These calculated values have been blurred a little, so none is exact

wurtzite AlN, Be_Al-Ca_Al complex by approximate HSE06 => complex binding energy, Be_Al(0) + Ca_Al(0) → Be_Al–Ca_Al(0) 1.03 eV
α-Al2O3, nearest-neighbor pair of a Si atom occupying an Al site and C substituting for O by approximate HSE06 => binding energy with the Fermi level at mid-gap 1.51 eV